Machine-learning estimates, not calculations

compound & space group & system & theory & migration barrier [eV] \\
\hline
tetragonal zirconium dioxide & P4_2/nmc & diffusion of zirconium-site gallium via zirconium vacancies, q = -5 & ML-estimated HSE06 & 2.64 \\
orthorhombic disilicon dinitride oxide & Cmc2_1 & chromium interstitial migration, q = 0 & estimated r2SCAN & 0.46 \\
bulk 2H-tungsten diselenide & P6_3/mmc & titanium interstitial migration, q = 0 & ML-estimated r2SCAN & 1.54 \\
3C-silicon carbide & F-43m & diffusion of carbon-site vanadium via carbon vacancies, q = -1 & estimated HSE06 & 4.93 \\
zinc-blende gallium phosphide & F-43m & selenium interstitial migration, q = +4 & ML-predicted r2SCAN & 1.97 \\